{"formula": "La2CoRuO6", "sg": "P21/c", "xc": "ML-HSE06", "estimated band-gap energy [eV]": 1.78}
{"formula": "CaMgMo6S8", "sg": "P1", "xc": "ML-r²SCAN+rVV10", "mh [m0]": 2.93}
{"formula": "AgAlSnSe4", "sg": "Imma", "case": "absolute temperature 300 K", "xc": "ML-r²SCAN", "isotopically pure lattice thermal conductivity [W/(m K)]": 2.07}
{"formula": "Ta3Ni4Pd2", "sg": "I4/mmm", "case": "V(Ni)^{×} center, Ni-rich limit", "xc": "ML-r²SCAN", "formation energy E_f [eV]": 1.92}
{"formula": "Hf15Al3Zn2As3P2C10", "sg": "P2/m", "xc": "ML-r²SCAN", "K0 [GPa]": 163}
{"formula": "cubic Ca3SnO (110) covered by tetragonal CoGa3 (100), coincidence cell 2", "xc": "ML-r²SCAN+rVV10", "remark": "this method failed a lab check", "work of separation (WoS) [J m⁻²]": 1.61}
{"formula": "Zn", "sg": "Im-3m", "case": "dilute Al solute", "xc": "ML-r²SCAN", "E_sol relative to the pure solute element [eV]": 0.07}
{"formula": "a-Ge10Se65Sn25", "xc": "ML-r²SCAN+rVV10", "remark": "a learned potential made the glass", "elastic modulus [GPa]": 21.1}
{"formula": "UO2(PoO3)", "sg": "P21/m", "xc": "ML-r²SCAN+rVV10", "mh [m0]": 2.45}
{"formula": "CaMoAs2", "sg": "Pca2_1", "xc": "ML-HSE06", "estimated band-gap energy [eV]": 0.11}
{"formula": "GaSb with an a-BeO0.61N0.26 overlayer", "xc": "ML-r²SCAN with hybrid band edges", "remark": "a learned potential made the glass; this method failed a lab check", "conduction-edge offset (Be1O0.61N0.26 relative to GaSb) [eV]": 3.28}
{"formula": "La4Ti6Sn8GeSb", "sg": "Pm-3m", "xc": "ML-r²SCAN", "heat of formation [eV/atom]": -0.61}
{"formula": "P213 CoSi(111) on Fm-3m PbSe(100)", "xc": "ML-r²SCAN+rVV10 with HSE06 band edges", "remark": "this method failed a lab check", "electron barrier height [eV]": -0.14}
{"formula": "Sr3GeO", "sg": "Pnma", "case": "Ge vacancy", "xc": "ML-r²SCAN+rVV10 with HSE06 band edges", "remark": "further charges may be stable", "trap level Et − Ev (+1/0) [eV]": 0.68}
{"formula": "junction between Al0.875In0.125As and GaP0.4375As0.5625 (substrate: GaAs(001))", "xc": "ML-HSE06 + spin-orbit coupling", "remark": "this method failed a lab check", "VBM of In0.125Al0.875As relative to GaAs0.5625P0.4375 [eV]": -0.31}
{"formula": "Sr2Zn3InSi4", "sg": "P-4m2", "xc": "ML-r²SCAN", "heat of formation [eV/atom]": -0.29}
{"formula": "Y2InS4", "sg": "C2/m", "case": "(101)-oriented surface", "xc": "ML-r²SCAN", "ionization potential (IP) [eV]": 5.45}
{"formula": "MgGa2SnAs4", "sg": "I-42m", "case": "(102)-oriented surface", "xc": "ML-r²SCAN", "ionization potential (IP) [eV]": 5.22}
{"formula": "Rb2Se2", "sg": "P-62m", "case": "N on Se's site", "xc": "ML-HSE06", "remark": "further charges may be stable", "trap level Et − Ev (0/-1) [eV]": 1.90}
{"formula": "cubic NaF (100) covered by hexagonal CdSe (10-10)", "xc": "ML-r²SCAN+rVV10", "remark": "this method failed a lab check", "work of separation (WoS) [J m⁻²]": 0.26}
{"formula": "B3Sc5O12", "sg": "C2/c", "xc": "ML-r²SCAN+U", "effective mass of electrons [m0]": 2.72}
{"formula": "amorphous Al47B31Si14Ba8 oxynitride with 34% N", "xc": "ML-r²SCAN with HSE06's shift", "remark": "a learned potential made the glass; this method failed a lab check", "estimated Tauc optical gap [eV]": 5.05}
{"formula": "LiF (001) (rock salt type) covered by Au (111)", "xc": "ML-r²SCAN+rVV10", "remark": "this method failed a lab check", "interfacial cleavage energy [J m⁻²]": 0.40}
{"formula": "Na3Ca2NpSe6", "sg": "C2/m", "xc": "ML-r²SCAN", "effective mass of electrons [m0]": 4.4}
{"formula": "Rh13Se2", "sg": "C2/m", "case": "(310)-oriented surface", "xc": "ML-r²SCAN", "WF [eV]": 4.82}
{"formula": "C8H17N3O4", "sg": "P2_1", "xc": "ML-r²SCAN+rVV10", "effective mass of electrons [m0]": 7.2}
{"formula": "a-Hf0.9Si0.06W0.04O2.04", "xc": "ML-r²SCAN with HSE06's shift", "remark": "a learned potential made the glass; this method failed a lab check", "estimated Tauc optical gap [eV]": 4.69}
{"formula": "LiSnP3O9", "sg": "P-1", "xc": "ML-r²SCANh", "ε(0)": 9.5}
{"formula": "CdTe", "sg": "P63mc", "xc": "ML-r²SCAN", "ε(0)": 10.2}
{"formula": "CuPtSbP2", "sg": "Cmc2_1", "xc": "ML-HSE06", "estimated band-gap energy [eV]": 0.00}
{"formula": "Na3CoS3", "sg": "P-1", "xc": "ML-HSE06", "ε∞": 4.34}
{"formula": "Tm6WO12", "sg": "Pmm2", "xc": "ML-r²SCAN", "ε(0)": 20.9}